# Estimates from a network trained on simulations for known or invented materials

formula & functional & remark & result \\
\hline
pyrochlore neodymium zirconate & ML-r²SCAN+rVV10 & 4f levels left out & estimated energy gap 4.10 eV \\
monoclinic ZrS$_3$(001) grown on tetragonal CaHI(001) & ML-r²SCAN+rVV10 & this method failed a lab check & work per unit area to separate the interface into two free surfaces 0.22 J/m^2 \\
C40 TaGe$_2$(10$\bar{1}$0) grown on cubic HoTl(100), lattice match 4 & ML-r²SCAN+rVV10 & this method failed a lab check & work per unit area to separate the interface into two free surfaces 3.46 J/m^2 \\
amorphous Ge–Sb–Te (25 at.% Ge, 24 at.% Sb and 51 at.% Te) & ML-r²SCAN+rVV10 & a learned potential made the glass & energy of formation ΔE$_f$ 0.05 eV per atom \\